Surrogate-model predictions for known or invented materials.

At the ML-r2SCAN meta-GGA level, Si3PSe4S3N (space group Fd-3) shows an ion-clamped dielectric constant (r²SCAN) of 4.43.
According to ML-r2SCAN meta-GGA, a (0 1 1)-oriented orthorhombic SnTlCsSiTe4 surface (space group No. 43) has a surface energy γ of 0.10 J m-2.
According to ML-HSE06 hybrid DFT, S on Br's site in Pb2(BO3)Br (space group P321) (remark: further charges may be stable) has a (+/0) thermodynamic transition level above the valence band edge of 0.98 eV.
According to ML-r2SCAN meta-GGA, tetragonal Ni5GeFe (space group No. 123) has a resistivity ρ at 300 K of 14.7 μΩ cm.
At the ML-r2SCAN on a learned potential's paths level, interstitial palladium (Pd_{i}) diffusion in tetragonal Bi4Pd (space group No. 125) (path: the easiest) shows a diffusion barrier of 0.46 eV.
At the ML-GW (G₀W₀@r2SCAN) level, CdNiO2 (space group P31m) shows an estimated band gap of 0.77 eV.
At the ML-r2SCAN+rVV10 with HSE06 band edges level, the Ru(0001)/1L BiOBr contact (remark: this method failed a lab check) shows an n-type Schottky barrier of -0.49 eV.
According to ML-r2SCAN meta-GGA, rhombohedral dicalcium silicate (space group No. 148) has an ion-clamped dielectric constant (r²SCAN) of 2.70.
At the ML-r2SCAN meta-GGA level, triclinic Tl6Mn2TiGe3Te12 (space group No. 2) shows an ion-clamped dielectric constant (r²SCAN) of 15.3.
According to ML-r2SCAN meta-GGA, a V5Si3/AlP(001) stack has an interfacial energy per unit area (γ_int) of 1.57 J m-2.
At the ML-r2SCAN+rVV10 with HSE06 band edges level, the Ni(110)/1L phosphorene contact (remark: this method failed a lab check) shows an n-type Schottky barrier of 0.70 eV.
At the ML-r2SCAN+rVV10 level, the Mg(10-10)/1L SnS contact shows an energy per unit area to separate the interface into unrelaxed slabs of 0.66 J m-2.